Rough figures, taken from calculations and perturbed at random

approximate HSE06 predicts that the zirconium vacancy beside a F_O substitution in HfZrO4 [Pc] (an ordered alloy) (remark: the host may rearrange around F_O–v_Zr(0); F_O–v_Zr can rearrange into a lower defect; v_Zr(0) can rearrange into a lower defect; the host may rearrange around v_Zr(0); v_Zr can rearrange into a lower defect) has a binding energy with pair and constituents neutral of 4.95 eV. approximate r2SCAN predicts that the -2 state of Ge on Al moving with a neighbouring V_Al in θ-Al2O3 has a long-range migration barrier (along [0 1 0]) of 3.12 eV. approximate HSE06 gives the Al_Ti-Nb_Ti pair in rutile TiO2 [P42/mnm] (remark: sensitive to the host's soft mode) a reaction energy gain for Al_Ti(-1) + Nb_Ti(0) → Al_Ti–Nb_Ti(-1) of 0.08 eV. approximate HSE06 predicts that a complex of C in place of one O atom and Nb replacing a Hf atom in monoclinic HfO2 [P21/c] has a binding energy for C_O(+2) + Nb_Hf(+1) → C_O–Nb_Hf(+3) of 0.64 eV. approximate HSE06 gives the F interstitial directly beside F occupying one O site in monoclinic ZrO2 [P21/c] (remark: F_O–F_i can rearrange into a lower defect; the host may rearrange around F_i(0); F_i can rearrange into a lower defect) a fixed-charge binding energy (q = +1) of -0.37 eV. approximate HSE06 predicts that a vacant O site in the first coordination shell of a vacancy on the Si sublattice in ZrSiO4 [I41/amd] (remark: v_O–v_Si can rearrange into a lower defect; v_Si can rearrange into a lower defect) has a binding energy of the -3 complex of 3.59 eV. approximate HSE06 predicts that an extra, interstitial C atom in diamond has a transition level above valence band (+1/0) of 1.71 eV. approximate r2SCAN predicts that Mg migration by the interstitial mechanism in Si [Fd-3m] (diamond-cubic, charge +2) has an activation energy for migration (in all three dimensions) of 0.74 eV. approximate HSE06 gives a single Si vacancy in the first coordination shell of the Mg-on-Si substitution in 4H-SiC [P63mc] (remark: Mg_Si–v_Si(-2) can rearrange into a lower defect; Mg_Si–v_Si can rearrange into a lower defect; v_Si can rearrange into a lower defect) a binding energy of the pair in charge state -2 of -0.07 eV. approximate HSE06 gives Ti_int(+4) in GeO2 (α-quartz) a migration barrier (along [0 0 1]) of 1.41 eV. approximate HSE06 predicts that the V_Sn-H_i pair in cassiterite (SnO2) (remark: v_Sn–H_i can rearrange into a lower defect) has a transition level for -2/-3 relative to the VBM of 2.11 eV. approximate HSE06 gives Be on Ga's site next to Zr on Ga's site in beta-Ga2O3 [C2/m] a binding energy, neutral complex from neutral partners of 3.28 eV. approximate HSE06 predicts that P at a site normally held by Ge in the first coordination shell of an extra H atom between lattice sites in alpha-Ge has an energy lowering upon pairing, P_Ge(+1) + H_i(-1) → P_Ge–H_i(0) of 0.75 eV. approximate HSE06 predicts that the C_O-C_O pair in quartz (SiO2) [P3221] has a binding energy (positive if they attract) (C_O(0) + C_O(0) → C_O–C_O(0)) of 4.51 eV. approximate HSE06 gives Mg on the Ga sublattice directly beside the Fe-on-Ga substitution in wurtzite GaN a pair binding energy for a Fermi level at mid-gap of -0.14 eV. approximate HSE06 gives a complex of phosphorus on the silicon site and an extra, interstitial hydrogen atom in HfSiO4 [I41/amd] a neutral complex dissociation energy of 4.26 eV. approximate HSE06 gives a nearest-neighbor pair of indium on the gallium site and copper on the gallium site in zinc-blende GaAs a transition level above valence band (-1/-2) of 0.34 eV. approximate r2SCAN predicts that Sb in interstitial configuration carrying total charge +1 in SiGe, ordered as zinc blende (the real alloy is random) (remark: In r2SCAN a form with the displaced host atom further from the guest, or the host further rearranged, lies up to 0.2 eV below the lowest compact form; In r2SCAN the search met a form with two or more host atoms on other elements' sites, 1.3 eV under the path's top) has a migration enthalpy (in all three dimensions) of 0.88 eV. approximate r2SCAN predicts that the -2 state of S interstitial in β-Si3N4 has a diffusion barrier (along [0 0 1]) of 0.3 eV. approximate HSE06 gives the S_O-V_O pair in charge state +2 in wurtzite ZnO a migration enthalpy (within the (0 0 1) plane) of 1.56 eV. approximate r2SCAN predicts that the N interstitial in Ag [Fm-3m] (fcc) has a migration barrier (in all three dimensions) of 0.29 eV. approximate HSE06 gives the N_S-Nb_W complex in 2H-WS2 a reaction energy gain for N_S(0) + Nb_W(-1) + h⁺ → N_S–Nb_W(0) of 0.14 eV. approximate HSE06 predicts that the Si_In substitutional defect and the N-on-P substitution on neighbouring sites in zinc-blende InP (remark: at or just beyond a band edge in HSE06) has a location of ε(+1/0) above the valence band edge of 1.41 eV. approximate HSE06 gives vacancy-assisted Ti on Zn sites (with V_Zn), q = 0 in ZnTe [F-43m] (zinc-blende) a diffusion barrier (in all three dimensions) of 1.51 eV. approximate HSE06 gives the Se_S-V_Mo pair in bulk 2H-MoS2 an equilibrium binding energy at mid-gap of 0.23 eV. approximate HSE06 gives Sr on La's site next to Zr on La's site in hexagonal La2O3 [P-3m1] (remark: the host may rearrange around Sr_La–Zr_La(+1)) a transition level for +1/0 relative to the VBM of 1.36 eV. approximate HSE06 predicts that the Al_Y-Ge_Y pair in bixbyite Y2O3 (remark: some electrons of Al_Y–Ge_Y(-3) may be the host's own; some electrons of Al_Y–Ge_Y(-5) may be the host's own; Al_Y–Ge_Y(-5) may not be converged) has a transition level for -3/-5 relative to the VBM of 5.9 eV. approximate HSE06 gives the first-neighbour pair formed by a single F interstitial and Zr on the In sublattice in bixbyite In2O3 a ε(+1/0) measured down from the conduction band edge of 2.05 eV. approximate HSE06 predicts that the Al_B-Al_B complex in h-BN [P63/mmc] (remark: Al_B–Al_B(0) has rearranged away from the named sites) has an energy gain upon Al_B(0) + Al_B(0) → Al_B–Al_B(0) of 0.46 eV. approximate HSE06 gives a Mg atom occupying an Al site next to interstitial H in rhombohedral LaAlO3 a reaction energy gain for Mg_Al(0) + H_i(+1) → Mg_Al–H_i(+1) of 0.52 eV. approximate r2SCAN gives Sn(Sc) diffusing via V(Sc) with charge -2 in Sc2O3 (bixbyite) a diffusion barrier (in all three dimensions) of 2.64 eV. approximate HSE06 predicts that a complex of the C_N substitutional defect and one Mg atom in place of a host Al atom at nearest-neighbour separation in wurtzite AlN (remark: C_N–Mg_Al(+4) can rearrange into a lower defect; C_N–Mg_Al(+4) may not be converged; C_N(+4) may not be converged) has a complex binding energy, C_N(+4) + Mg_Al(0) → C_N–Mg_Al(+4) of 2.91 eV.